Estimates, from a fitted model

For each compound: ML-estimated incompressibility [GPa]; ML-estimated volume per atom [Å³]; ML-estimated Debye temperature θ_D [K]
titanium orthosilicate: 170 10.76 727
NdTb₂Se₂: 65 26.0 222
LuO₂: 180 12.09 401
Mn₅P₃: 110 12.66 451
Cr2O: 190 10.61 537
BaSO₂: 51 18.35 282
Zn₂N: 110 12.54 364
iodine trifluoride: 13 17.30 174
AlAs₂ (Pa-3): 76 20.1 356
NbCu₂SiO₅: 100 11.84 418
Ca₀.₉₂Sr₀.₀₈CO₃: 70 11.98 481
strontium thioaluminate: 42 23.3 337
zirconium sesquioxide: 180 12.23 541
Pd₂EuSi₉: 110 17.33 398
PbS2: 56 23.6 206
Ag₀.₉Cu₀.₁: 110 16.54 235
ErFe2B2C: 180 10.72 481
Mo₀.₃N₀.₇B: 240 8.33 916
Sn2.3Pb0.7N4: 170 13.17 434
Nd₄Si₃O₁₂: 130 12.87 457
Ta0.1W0.9B: 360 10.36 555
Tl₄MnBr₆ (P4/mnc): 20 32.0 116
Au₂SnYb₂: 80 23.0 171
Y₀.₅Lu₀.₅Fe₂O₄: 140 12.48 433
PdBr: 32 22.7 158
BiTeF (P6₃mc): 36 25.7 154
AlFeEuZn: 62 19.36 255
Yb₀.₈₉₃Y₀.₀₄₇Fe₄Sb₁₂.₀₇: 90 22.2 288
Zr₀.₄Sm₀.₆H₁.₉₆: 80 11.02 397
Al₀.₂Fe₀.₈O₂H (Pmn2₁): 150 8.46 635
Re₄Ge₇: 190 15.08 425
Ag₂TiLi: 80 16.32 255